Learned estimates of DFT results for real and hypothetical materials (not first-principles results).

compound  space group  theory  longitudinal sound speed [km/s]
Ba1 Ge4 O6  Pmm2, #25  ML-r²SCAN+U  4.4
Au6 Ge1 La1  Fmm2, #42  ML-r2SCAN  3.0
Bi1 Ga6 In4 Sc1  C2221, #20  ML-r2SCAN  3.3
Ag2 Ga1 Mg5 Zn3  Pbcn, #60  ML-r2SCAN  4.4
Bi2InCu4  R-3m  ML-r²SCAN+rVV10  3.1
Bi2 Ga8 Li16 O29 W2  P21, #4  ML-r²SCAN+rVV10  5.3
Al9 Ga4 In2 V9 Y3  I4mm, #107  ML-r2SCAN  6.1
Cu2 Hf2 Ru5 Sr1  P4/mbm, #127  ML-r2SCAN  4.6
Al1 Lu3 Mg1 Se7  C2/m, #12  ML-r²SCAN+rVV10  3.8
Ge4 Mn3 Ni4  Immm, #71  ML-r2SCAN  5.2
Cr1 Ga6 V2  P6/mmm, #191  ML-r2SCAN  5.4
Ga1 In11 O48 W12  Cmmm, #65  ML-r²SCAN+U  6.3